Surrogate-model predictions

We ran ML-hybrid DFT (HSE06) on P on Si's site next to interstitial vanadium (V, which isn't a vacancy) in diamond cubic Si [Fd-3m] and found that its E_bind for n-type limit, EF = Ec (energy released on pairing) is 0.51 eV.
We ran ML-estimated HSE06 on interstitial vanadium complexed with boron replacing gallium in zinc-blende gallium arsenide [#216] (remark: shallow levels aren't counted) and found that its ε(+2/+1) − E$_v$ is 0.44 eV.